Estimated by a model fitted to DFT

According to ML-HSE, copper on the zinc site neighboring the fluorine interstitial in cubic zinc telluride (ZnTe) (space group F4̄3m) has a binding energy of the complex (Fermi energy at the conduction band edge, energy cost of separating the pair) of -0.35 eV.